Estimates for ideal, clean interfaces

ML-predicted r2SCAN+rVV10 gives the CoSn(0001) [P6/mmm]/C(111) [Fd3̄m] interface (remark: this method failed a lab check: work of separation) a work per unit area to separate the interface into two free surfaces of 5.04 J/m^2.

ML-predicted r2SCAN+rVV10 gives the Fe₄N(110) [Pm3̄m]/La₂Zr₂O₇(110) [Fd3̄m] interface (remark: this method failed a lab check: work of separation) a work per unit area to separate the interface into two free surfaces of 1.32 J/m^2.

ML-predicted r2SCAN+rVV10 gives the TiSe(101̄0) [P6₃/mmc]/GaSe(0001) [P6̄m2] interface (remark: this method failed a lab check: work of separation) a work per unit area to separate the interface into two free surfaces of 0.24 J/m^2.

ML-predicted r2SCAN+rVV10 predicts that the Ti₃InN(100) [Pm3̄m]/YGe(001) [Cmcm] interface has a work per unit area to separate the interface into two free surfaces of 2.42 J/m^2.